Surrogate-model predictions

formula & method & remark & result \\
\hline
F-43m AlSb(110) on Pm-3m Rb3AuO(110) & surrogate r²SCAN+rVV10 & - & work of separation (WoS) 0.31 J m⁻² \\
cubic TiRu(100) with a hexagonal TaB$_2$(10$\bar{1}$2) overlayer & surrogate r²SCAN+rVV10 & - & work of separation (WoS) 5.42 J m⁻² \\
orthorhombic BaH$_2$(001) with a tetragonal Zr$_2$Si(101) overlayer & surrogate r²SCAN+rVV10 & this method failed a lab check: work of separation & work of separation (WoS) 1.44 J m⁻² \\
hexagonal TaGe$_2$(0001) with a cubic ScS(100) overlayer & surrogate r²SCAN+rVV10 & - & work of separation (WoS) 1.74 J m⁻² \\
tetragonal Hf$_3$Te$_2$(001) with a hexagonal Ti$_2$AlN(0001) overlayer & surrogate r²SCAN+rVV10 & - & work of separation (WoS) 2.13 J m⁻² \\
interface between Cd(0001) and YB$_6$(111) & surrogate r²SCAN+rVV10 & this method has passed no lab check, and failed one on pairs that react & interfacial cleavage energy 0.9 J m⁻² \\
cubic InSb(111)A with a monoclinic Ga$_4$GeO$_8$(20$\bar{1}$) overlayer & surrogate r²SCAN+rVV10 & - & work of separation (WoS) 0.63 J m⁻² \\
GaSe(0001) (P$\bar{6}$m2) with an orthorhombic Ti$_3$B$_4$(001) overlayer & surrogate r²SCAN+rVV10 & this method failed a lab check: work of separation & work of separation (WoS) 1.28 J m⁻² \\
cubic BaNbO$_3$(100) with a cubic LaH$_2$(111) overlayer & surrogate r²SCAN+rVV10 & - & work of separation (WoS) 1.5 J m⁻² \\
cubic MgTe$_2$(100) with a cubic TiC(100) overlayer & surrogate r²SCAN+rVV10 & this method failed a lab check: work of separation & work of separation (WoS) 0.86 J m⁻² \\
cubic SrZrO$_3$(100) with a cubic TiW(100) [bcc (100)] overlayer & surrogate r²SCAN+rVV10 & this method failed a lab check: work of separation & work of separation (WoS) 2.12 J m⁻² \\
cubic TmNiSb(110) with an orthorhombic RuAs$_2$(010) overlayer & surrogate r²SCAN+rVV10 & - & work of separation (WoS) 1.92 J m⁻² \\